Here we consider Ti$_{0.87}$Ni$_2$Sn$_{2.13}$, which has an ML-estimated Debye temperature of 350 K.
Na$_2$BaW$_2$O$_8$ (space group R-3m)'s room-temperature ML-estimated lattice constant a is 7.58 Å.
Cd$_{0.84}$Cu$_{0.16}$Ti$_2$O$_5$ (space group Cmcm) has an ML-estimated energy gap of 2.75 electronvolts.
Panel (b): Rb$_3$Fe$_2$Mo$_5$O$_{16}$, room-temperature ML-estimated volume per atom 15.2 Å³.